Values estimated by a neural network

ML-r2SCAN with hybrid band edges gives the interface between La<sub>0.8</sub>B<sub>0.2</sub>O<sub>1.5</sub> and ML WS<sub>2</sub> (remark: a learned potential made the glass; this method failed a lab check) an electron barrier of 3.5 eV.
ML-r²SCAN gives amorphous zinc tin gallium oxide (Sn/(Zn+Sn+Ga) = 0.27, Ga/(Zn+Sn+Ga) = 0.17) (remark: a learned potential made the glass) a static dielectric constant of 14.
ML-r²SCAN gives AgCu<sub>8</sub>Pd<sub>2</sub> [P-1] a formation energy of 0.0 eV per atom.
ML-HSE06 gives calcium perchlorate [P2<sub>1</sub>/c] an electronic permittivity of 2.4.
ML-r²SCAN predicts that an amorphous SiO<sub>2</sub>–HfO<sub>2</sub> dielectric stack incorporating a layer of Ba–Al–O with cation fractions of 75% Ba and 25% Al (remark: a learned potential made the glass; this method failed a lab check; the HfO2 is largely crystalline) has a threshold shift of -1.08 V.
ML-r2SCAN+rVV10 with HSE06 band edges predicts that orthorhombic SrSnO<sub>3</sub> (010) on a tetragonal LaOF (100) substrate, coincidence cell 2 has a valence offset (film less substrate) of -0.1 eV.
ML-r2SCAN with HSE06 band edges gives a Cs interstitial in NaCsGe<sub>2</sub> [P2<sub>1</sub>/c] (remark: further charges may be stable) a transition level above valence band (+1/0) of 1.5 eV.
ML-r²SCAN predicts that ZrHf<sub>2</sub>C<sub>2</sub>(11-1) surface [C2/m] has a work function of 3.2 eV.
ML-r²SCAN gives amorphous titanium aluminum zirconium oxide (Al/(Ti+Al+Zr) = 0.25, Zr/(Ti+Al+Zr) = 0.03) (remark: a learned potential made the glass) a static dielectric constant of 24.
ML-r²SCAN gives Zn<sub>4</sub>RhFe [P2/m] a formation energy of -0.2 eV per atom.
ML-HSE06 predicts that Ti<sub>10</sub>BaO<sub>20</sub> [P-1] has a predicted band gap of 1.2 eV.
ML-r²SCAN gives amorphous Si<sub>0.393</sub>C<sub>0.238</sub>N<sub>0.369</sub>:H (16 at.% H, 2.102 g/cm3) (remark: a learned potential made the glass) a static dielectric constant of 6.6.
ML-HSE06 gives a F dopant on an O site in orthorhombic aluminium molybdate (remark: further charges may be stable) a transition level above valence band (0/-1) of 5.3 eV.
ML-r2SCAN+rVV10 predicts that In<sub>3</sub>AgAs<sub>2</sub>Se<sub>2</sub>(10-10) surface [P-6m2] has a surface energy of 0.6 J/m².
ML-r2SCAN+rVV10 gives Mg<sub>3</sub>P<sub>8</sub>Te<sub>3</sub> [P2<sub>1</sub>/m] (at 300 K) an isotopically pure lattice thermal conductivity of 4 W/(m K).
ML-r²SCAN gives Ga<sub>4</sub>Al<sub>7</sub>Mn<sub>35</sub>Sm<sub>9</sub>(100) surface [Immm] a work function of 3.8 eV.
ML-r2SCAN+rVV10 gives PbCaO<sub>2</sub> [P2<sub>1</sub>/m] a shear modulus of 21 GPa.
ML-r2SCAN+rVV10 gives amorphous titanium niobium germanium oxide (Nb/(Ti+Nb+Ge) = 0.33, Ge/(Ti+Nb+Ge) = 0.22) (remark: a learned potential made the glass) a Young's modulus of 84 GPa.
an ML model of a dielectric-dependent hybrid with spin–orbit coupling predicts that the PbHfO<sub>3</sub>–SrZrO<sub>3</sub> heterointerface on LaScO<sub>3</sub>(001) (remark: this method failed a lab check) has an electron barrier from the first layer into the second of 1.2 eV.
ML-HSE06 with spin–orbit coupling predicts that InAs/Si0.59375Ge0.3125Sn0.09375 on GaP0.9375Sb0.0625(001) (remark: this method failed a lab check) has a hole barrier from the first layer into the second of 0.1 eV.
ML-r²SCAN gives Ba<sub>2</sub>Fe<sub>4</sub>Ge<sub>4</sub>Pd<sub>4</sub>Rh<sub>5</sub> [P1] a shear modulus of 41 GPa.
ML-r2SCAN+rVV10 predicts that amorphous Zn56Sn16Ge15In13 oxide (remark: a learned potential made the glass) has a Young's modulus of 99 GPa.
ML-r2SCAN+rVV10 gives EuNi4As2 [P42/mnm] a shear modulus of 66 GPa.
ML-r2SCAN+rVV10 with HSE06 band edges predicts that Pm-3m CsBr(110) on F-43m ZnTe(100), fit 2 has a valence offset (film less substrate) of -2.3 eV.